* VBa2N3 (space group C2/c), evaluated at temperature T = 300 K: ML-r2SCAN meta-GGA median free path (heat carriers) 9.5 nm
* Tl6Se5 (space group C2/m), at 300 K: ML-r2SCAN+rVV10 median free path (heat carriers) 4.1 nm